Estimates, from a fitted model

Columns: ML-estimated fundamental gap [eV]; ML-estimated coefficient of thermal expansion [10⁻⁶ K⁻¹]
IrPb₂O₄ | 0.68 11
Cu₀.₀₈Li₀.₉₂GaO₂ | 3.1 11
Se₀.₀₈Te₀.₉₂O₂ | 3.5 17
CsAg₀.₀₄Na₁.₉₆BO₃ | 4.3 23
RbBaGaTe₃ | 1.8 25
Ag₂GeS₂O | 2.0 9
Ni2S8W3 | 0.72 10
RbAlGaH₇ | 5.0 27
BaK2GeO4 | 4.9 19
Cmcm Gd₁.₀₆Sc₀.₉₄Se₃ | 1.2 13
RbCd₄In₅Se₁₂ | 1.7 11
K₂ZnGe₂Se₆ | 2.2 20
Zr₅Sn(PbS₃)₄ | 1.3 11
ZnIn₂S₂.₈₆Te₁.₁₄ | 2.3 8
In1.48Ga0.52HgSe4 | 1.6 9
Cr₁.₉₈Ga₀.₀₂O₃ | 3.3 7.3
K3Sm(PS4)2 | 3.0 25
Ga₂SiAg₂Se₆ | 2.3 9
Cs₂AgBi₀.₇₁Sb₀.₂₉Br₆ | 2.1 25
NaP(AsS3)2 | 2.4 22
Sr2SiP2O9 | 7.6 11
GdN0.9C0.1 | 1.0 9
Ag₂Ge₂Cd₃S₈ | 2.4 6.4
CrBiO₂.₉₅S₀.₀₅ | 1.5 8
Sr₃Se₃BrO₈ | 4.3 20
InSbO4 | 3.5 4.6
Ag₂S₂HIN₂C₂ | 3.1 23
Na6Be2Zn10Te3Se12 | 2.7 18
Sb₂.₁₂As₀.₈₈S₂ | 1.0 16
Tl₂Re₃P₈S₁₂ | 2.0 16
Li₂Mn₂I₅ | 3.5 31
Lu4Si6SO17 | 6.1 4.5